# Neural-network predictions

Crystal, Theory, Remark, n-SBH [eV]
Mg2Y on AlGaN2(000-1), ML-r²SCAN with HSE06 band edges, this method failed a lab check, 1.64
VGe2/BAs (001), ML-r²SCAN with HSE06 band edges, this method failed a lab check, 1.25
Mn2Ga5/3C-SiC (001), ML-r²SCAN with HSE06 band edges, this method failed a lab check, 0.43
Fe/4H-SiC (0001), ML-r²SCAN with HSE06 band edges, this method failed a lab check, 1.37